Estimates for ideal, clean interfaces

Within surrogate r2SCAN+rVV10, P63/mmc Ho(10-10) on Cmcm V2B3(111) is found to have an interface separation energy of 3.82 J m⁻². Y₂C (0001) on an YCrO₃ (110) substrate was studied in surrogate r2SCAN+rVV10 (remark: this method failed a lab check: work of separation), where its interface separation energy equals 2.81 J m⁻². WSi₂ (001) on a Ni₃B (001) substrate was studied in surrogate r2SCAN+rVV10, where its interface separation energy equals 4.7 J m⁻². Within surrogate r2SCAN+rVV10, W₅Si₃ (100) on a TaP (001) substrate is found to have an interface separation energy of 4.64 J m⁻².